formula  method  remark  interface separation energy [J/m^2]
hexagonal NbAu₂(11-20) on top of cubic CrN(100)  ML-r2SCAN+rVV10  this method failed a lab check  2.55
P63/m PrBr3(10-11) on Fd-3m Si(111), fit 2  ML-r2SCAN+rVV10  this method failed a lab check  0.82
α-Ti₂Se(100) on top of orthorhombic Tl₂BeF₄(100)  ML-r2SCAN+rVV10  this method failed a lab check  1.24
cubic AlAs(110) on top of tetragonal ZnGeP₂(101)  ML-r2SCAN+rVV10  this method failed a lab check  0.98